Task: estimate the ML-r2SCAN shifted to the HSE06 gap result for BiMgSn(SbO4)3 in R3c.
Answer: lowest photon energy with direct absorption coefficient α_dir ≥ 1 μm⁻¹ 3.93 eV